Machine-learning estimates for known or invented materials (not first-principles results):

We ran ML-r²SCAN on LiTbP4O12 (space group No. 221) and found that its bulk modulus is 107 GPa.